Estimated by a model fitted to DFT

Ba(110) on an orthorhombic perovskite-structured CaZrO₃(001) substrate; ML-r2SCAN+rVV10 (remark: this method failed a lab check: a work of adhesion's change between two substrates); W_sep: 0.8 J/m2
P63/mmc Co(0001) on Pm-3n Mo3Ga(111); ML-r2SCAN+rVV10; W_sep: 4.3 J/m2
Fm-3m Ag(111) on Pnna SnWO4(010); ML-r2SCAN+rVV10 (remark: this method failed a lab check: work of separation); W_sep: 0.6 J/m2
LaCuOS(101)/LaLuO₃(111) interface; ML-r2SCAN+rVV10; W_sep: 1.4 J/m2
Li(110)/Ba₃SnO(110) interface; ML-r2SCAN+rVV10; W_sep: 0.7 J/m2
NaErS₂(101̄1)/Mg₂Ge(111) interface; ML-r2SCAN+rVV10; W_sep: 0.7 J/m2
CuSe₂(010)/Sn(100) interface; ML-r2SCAN+rVV10; W_sep: 0.6 J/m2
AlGaN₂(110) [wurtzite (10-10)]/CdTe(100) interface; ML-r2SCAN+rVV10; W_sep: 0.7 J/m2
ScPt(111)/Ta₂Se(001) interface; ML-r2SCAN+rVV10; W_sep: 1.2 J/m2
P-3m1 NiTe2(0001) on I41md NbP(103); ML-r2SCAN+rVV10; W_sep: 0.9 J/m2
Im-3m W(110) on P212121 GeF2(101); ML-r2SCAN+rVV10 (remark: this method failed a lab check: work of separation); W_sep: 1.3 J/m2
Pd(110)/GaSb(110) interface; ML-r2SCAN+rVV10 (remark: this method failed a lab check: work of separation); W_sep: 2.9 J/m2
ZrSi₂(021)/LaSeF(0001) interface; ML-r2SCAN+rVV10 (remark: this method failed a lab check: work of separation); W_sep: 0.8 J/m2
P63/mmc Re(0001) on P63/mmc Os(0001); ML-r2SCAN+rVV10; W_sep: 7.1 J/m2
YPd₃(111)/Ba₃V₂O₈(0001) interface; ML-r2SCAN+rVV10 (remark: this method failed a lab check: work of separation); W_sep: 1.2 J/m2
Pm-3m RuAl(100) on Fm-3m CdO(100); ML-r2SCAN+rVV10 (remark: this method failed a lab check: work of separation); W_sep: 2.1 J/m2
C2/m TaSb2(20-1) on Pnma Ru2Si(010); ML-r2SCAN+rVV10; W_sep: 2.4 J/m2
P6/mmm YB2(11-20) on R-3m KDyS2(10-14); ML-r2SCAN+rVV10 (remark: this method failed a lab check: work of separation); W_sep: 1.2 J/m2
ZrNi₃(0001)/OsAl₂(101) interface; ML-r2SCAN+rVV10 (remark: this method failed a lab check: work of separation); W_sep: 4.1 J/m2
P-3m1 ZrTe2(0001) on I4/mmm In(001); ML-r2SCAN+rVV10; W_sep: 0.5 J/m2
I4/mcm Mo5Ge3(101) on Fm-3m BaF2(110); ML-r2SCAN+rVV10 (remark: this method failed a lab check: work of separation); W_sep: 0.8 J/m2
Pm-3m TmAu(110) on P4132 Nb3Al2C(110); ML-r2SCAN+rVV10; W_sep: 3 J/m2
ScB₂(101̄1)/Si(110) interface; ML-r2SCAN+rVV10 (remark: this method failed a lab check: work of separation); W_sep: 2.7 J/m2
Fe(100)/NaYS₂(101̄4) interface; ML-r2SCAN+rVV10 (remark: this method failed a lab check: work of separation); W_sep: 1.3 J/m2
TaC(100)/W₂C(111) interface; ML-r2SCAN+rVV10; W_sep: 3.2 J/m2
ZrRu(110)/CuSe₂(101) interface; ML-r2SCAN+rVV10; W_sep: 3.1 J/m2
NiB(010)/LuIr₂(110) interface; ML-r2SCAN+rVV10; W_sep: 3.7 J/m2
Pb(111)/TiPtGe(100) interface; ML-r2SCAN+rVV10 (remark: this method failed a lab check: work of separation); W_sep: 1.7 J/m2
CoAl(110)/V₃S(110) interface; ML-r2SCAN+rVV10; W_sep: 3.3 J/m2
I41/amd Sn(100) on Pm-3m BaMoO3(100); ML-r2SCAN+rVV10; W_sep: 1.1 J/m2
Rb₂P₃(111)/RbSmSe₂(0001) interface; ML-r2SCAN+rVV10; W_sep: 0.2 J/m2
Re(0001)/MoSi₂(101) interface; ML-r2SCAN+rVV10; W_sep: 4.6 J/m2